According to ML-r2SCAN+D3, As₁₅Se₈₅ glass (remark: a learned potential made the glass) has a formation energy of 0.06 eV/atom.

At the ML-DFT (r2SCAN) level, non-crystalline B₇Co₁₄Fe₆₉Zr₁₀ (remark: a learned potential made the glass) shows a density of 7.57 g/cm³.

At the ML model of a dielectric-dependent hybrid + spin-orbit coupling level, β-In0.5Ga1.5O3/β-In0.25Ga1.75O3 on β-Ga2O3(001) (remark: this method failed a lab check) shows a hole barrier from the first layer into the second of 0.11 eV.

According to ML-r2SCAN+U+rVV10, monoclinic MnP₅O₁₅ [P2₁/m, monoclinic] has a hole mass of 11.3 m_e.

At the ML-hybrid DFT (HSE06) level, trigonal Pb₃GeTe [P3m1, trigonal] shows a predicted band gap of 0.00 eV.

At the ML-r2SCAN+rVV10 with HSE06 band edges level, Bi(0001)/Hf-terminated orthorhombic perovskite-structured SrHfO₃(010) shows an electron barrier of 3.12 eV.

According to ML-HSE06 + spin-orbit coupling, the junction between In₀.₁₂₅Al₀.₁₈₇₅Ga₀.₆₈₇₅P and Ga₀.₉₃₇₅Al₀.₀₆₂₅As, coherently strained to (001)-oriented GaAs (remark: this method failed a lab check) has a hole barrier from the first layer into the second of -0.41 eV.

At the ML-r2SCAN with HSE06 band edges level, the interface between TiZn₃ and AlP(001) (remark: this method failed a lab check) shows an electron barrier of 0.53 eV.

At the ML-hybrid DFT (HSE06) level, the (001) orthorhombic Ba₃CaGeN₄ surface [Pnna, orthorhombic] (from the bulk band edges) shows an ionization potential of 2.09 eV.

According to ML-DFT (r2SCAN), trigonal Ti₄Zr₂CN [P3̄m1, trigonal] has a plasma frequency of 2.98 eV.

At the ML-r2SCAN+rVV10 with HSE06 band edges level, the Ni(111)/single-layer antimonene contact (remark: this method failed a lab check) shows an electron barrier of 0.89 eV.

According to ML-r2SCAN+rVV10, a dilute Fe solute in Bi [R-3m] has a heat of solution from its element of 2.13 eV.

At the ML-r2SCAN+rVV10 level, the (0001) hexagonal MnTa₄Se₈ surface [P6₃/mmc, hexagonal] shows a work function of 4.24 eV.

According to ML-r2SCAN+rVV10, the (10-10) surface of Cs2Au [P63/mmc] has a surface energy of 0.12 J/m2.

At the ML-DFT (r2SCAN) level, ZrMo2 on SiGe(001) shows an interface energy of -0.06 J/m².

According to ML-r2SCAN+rVV10, Pt(001)/Mg-terminated cubic perovskite-structured KMgF₃(001) (remark: this method failed a lab check) has a work of separation of 0.59 J/m².

At the ML-DFT (PBEsol) level, NiPb11Sn4S16 [I4/mmm] shows a predicted band gap of 0.00 eV.

At the ML-DFT (r2SCAN) level, the (112̄2) trigonal Zn₆Sn₂Bi surface [P3̄m1, trigonal] shows a surface energy of 0.44 J/m2.

According to ML-r2SCAN+rVV10, Y2SiSe [Cmcm] has a shear modulus of 54 GPa.

According to ML-r2SCAN+rVV10, amorphous Al52Mg36Si12 oxide (remark: a learned potential made the glass) has a Young's modulus of 127 GPa.

At the ML-r2SCAN+rVV10 level, the cubic BaO(100)/trigonal ZrSe₂(0001) interface (remark: this method failed a lab check) shows a work of separation of 0.50 J/m².

According to ML-r2SCAN+rVV10, amorphous B39Al31Co30 oxide (remark: a learned potential made the glass) has a density of 3.24 g/cm³.

At the ML-DFT (r2SCAN) level, monoclinic Ca₂LaAgS₄ [P2/m, monoclinic] shows a hole mass of 0.99 m_e.

At the ML-r2SCAN+rVV10 level, triclinic C₂₄H₂₄Cu₂N₆O₁₂ [P1̄, triclinic] shows a formation energy of -0.36 eV/atom.